Neural-network predictions for real and hypothetical materials (not calculations)

At the ML-r2SCAN meta-GGA level, Pd6BiSb2 in I4mm shows a real permittivity ε′ at 633 nm of -9.2. According to ML-r2SCAN meta-GGA, Sc3ClPt2 in Pmc21, #26 has a real permittivity ε′ at 633 nm of 0.2. According to ML-r2SCAN meta-GGA, trigonal IrSc$_3$Sn$_2$ in P$\bar{3}$m1 has a real permittivity ε′ at 633 nm of 4.0. According to ML-r2SCAN meta-GGA, trigonal CLa$_6$Nb$_{10}$ in P$\bar{3}$1m has a real permittivity ε′ at 633 nm of -5.0. At the ML-r2SCAN+rVV10 level, PtWSe3 in P3 shows a real permittivity ε′ at 633 nm of 9.9. At the ML-r2SCAN meta-GGA level, hexagonal GaOTiW in P$\bar{6}$m2 shows a real permittivity ε′ at 633 nm of 1.0. At the ML-r2SCAN meta-GGA level, monoclinic Al$_6$Au$_{13}$Bi$_2$Ga$_3$Pd$_{12}$ in Pm shows a real permittivity ε′ at 633 nm of -8.3. At the ML-r2SCAN meta-GGA level, orthorhombic Ir$_5$Zn$_3$ in Cmmm shows a real permittivity ε′ at 633 nm of -12.3. According to ML-r2SCAN+rVV10, monoclinic In$_3$N$_2$Y$_4$ in C2/m has a real permittivity ε′ at 633 nm of 1.7. According to ML-r2SCAN meta-GGA, AlSi6 in Amm2 has a real permittivity ε′ at 633 nm of 14.0. According to ML-r2SCAN meta-GGA, tetragonal AgCa$_2$Ni$_3$Sn$_4$ in P$\bar{4}$m2 has a real permittivity ε′ at 633 nm of -6.2. According to ML-r2SCAN meta-GGA, tetragonal CoFeP$_2$Zr in I$\bar{4}$m2 has a real permittivity ε′ at 633 nm of 2.5. At the ML-r2SCAN+rVV10 level, rhombohedral SSc$_3$Si$_4$Y$_8$ in R$\bar{3}$m shows a real permittivity ε′ at 633 nm of 3.3. According to ML-r2SCAN meta-GGA, Y2MgAu2Ga3 in Cm has a real permittivity ε′ at 633 nm of 0.8. According to ML-r2SCAN meta-GGA, orthorhombic CLaRu$_2$Si in Cmcm has a real permittivity ε′ at 633 nm of 4.3. According to ML-r2SCAN meta-GGA, tetragonal MgRu$_4$S$_3$ in P4/mmm has a real permittivity ε′ at 633 nm of 5.1. At the ML-r2SCAN meta-GGA level, monoclinic Au$_2$Ba$_2$Ga$_3$Mg in Cm shows a real permittivity ε′ at 633 nm of -2.6. At the ML-r2SCAN meta-GGA level, cubic NiPt$_3$ in Pm$\bar{3}$m shows a real permittivity ε′ at 633 nm of -20.8. At the ML-r2SCAN meta-GGA level, TiAu6In2 in C2/m shows a real permittivity ε′ at 633 nm of -7.3. According to ML-r2SCAN meta-GGA, orthorhombic Ca$_2$IrRuSn$_4$ in Amm2 has a real permittivity ε′ at 633 nm of 2.5. According to ML-r2SCAN meta-GGA, orthorhombic CuPt in Pmmn has a real permittivity ε′ at 633 nm of -11.5. At the ML-r2SCAN meta-GGA level, orthorhombic AlB$_2$CoFe in Amm2 shows a real permittivity ε′ at 633 nm of 6.1. At the ML-r2SCAN meta-GGA level, tetragonal Ag$_8$Co$_4$Zr in I4/mmm shows a real permittivity ε′ at 633 nm of -6.4. According to ML-r2SCAN meta-GGA, rhombohedral Bi$_2$Cu$_3$ in R$\bar{3}$m has a real permittivity ε′ at 633 nm of -12.6. According to ML-r2SCAN meta-GGA, RhZnGa in Pmmm has a real permittivity ε′ at 633 nm of -4.5. At the ML-r2SCAN meta-GGA level, tetragonal Ag$_4$In in I4/m shows a real permittivity ε′ at 633 nm of -15.1. According to ML-r2SCAN meta-GGA, V2Co9Mn in P4/mmm has a real permittivity ε′ at 633 nm of -5.8. According to ML-r2SCAN meta-GGA, hexagonal CaFe$_3$Ge$_2$ in P6$_3$/mmc has a real permittivity ε′ at 633 nm of -3.3. According to ML-r2SCAN meta-GGA, FeIr4Pd3 in P4/mmm has a real permittivity ε′ at 633 nm of -24.7. According to ML-r2SCAN meta-GGA, hexagonal Mg$_6$Sc$_2$Zr in P6/mmm has a real permittivity ε′ at 633 nm of -9.1. According to ML-r2SCAN meta-GGA, tetragonal Ca$_2$Fe$_4$La$_9$Mg$_8$ in P$\bar{4}$m2 has a real permittivity ε′ at 633 nm of -7.0. According to ML-r2SCAN meta-GGA, tetragonal In$_4$MoNi$_5$ in P4/mmm has a real permittivity ε′ at 633 nm of -1.1.